Estimates for ideal, clean interfaces

With estimated r2SCAN+rVV10, we obtain for the orthorhombic PtGe2(010)/tetragonal Hf2Si(101) interface a work of separation of 2.93 J/m2.